Estimates, from a fitted model

# ML-estimated direct gap [electronvolts]; ML-estimated formation enthalpy [eV atom⁻¹]; ML-estimated bulk modulus K [GPa]; ML-estimated band gap [eV]
Ge0.4Sn0.6S 1.38 -0.47 38.4 1.3
rhombohedral BiAg2Br5 [R-3m, #166] 2.59 -0.61 21.1 2.3
lead disulfide 1.51 -0.36 56 1.1
Ca2H6CuO6 3.32 -1.7 59 3.3
SmK3Br6 5.41 -2.1 13.3 4.8
Bi2Rb3Cl9 3.76 -1.6 15.3 3.0
Cd9CoGe3P9 1.27 -0.21 71 1.1
K2Sn0.75Pb0.25Cl6 4.01 -1.7 13.7 3.7
Ca3S2 1.77 -1.9 49.1 1.4
EuYO3 3.02 -3.7 146 3.9
orthorhombic TiGeSe3 [Pnma, #62] 0.81 -0.8 34.7 0.66
Ir0.6365Rh0.0335S2 1.28 -0.47 123 1.6
Si0.99Sn0.01 2.04 -0.05 94 1.1
BaRbAsO4 6.19 -2.4 50.0 5.4
CrGeSe3 1.59 -0.54 41.0 1.0
In0.34Ga0.66As 1.14 -0.36 68 1.0
AgErSe2O8 4.22 -1.5 74 3.7
monoclinic In3IrAs3 [Cm, #8] 0.70 -0.34 78 0.49
BaMnC2N4 3.11 -0.55 63 3.1
Ge0.32Sn0.68S 1.36 -0.49 37.7 1.3
HgNd2Cs6I10Cl4 3.49 -1.8 12.4 3.1
cubic Ba0.33Sr0.67GeO3 [Pm-3m, #221] 2.94 -2.6 193 2.7
orthorhombic GeS0.56Se0.44 [Pnma, #62] 1.38 -0.33 38.9 1.4
DyTeCl 2.16 -2.0 35.8 2.0
In0.17Sn0.83S 1.43 -0.51 35.8 1.3
La1.42Bi0.58S3 1.79 -1.8 63 1.5
Sn0.97In0.03S 1.27 -0.51 33.1 1.1
TeN2 2.50 0.69 22.8 2.4
B4MoTb 0.46 -0.68 219 0.36
Zn4O3 2.25 -1.5 128 2.4
Cs2NaSbI6 2.05 -1.1 12.3 1.8
Ge0.09Sn0.91S [Pnma] 1.29 -0.50 34.5 1.2